Estimates for ideal, clean interfaces

Task: estimate the estimated r²SCAN+rVV10 result for tetragonal WB (001) deposited on hexagonal Os (10-11).
Answer: separation work 5.86 J/m²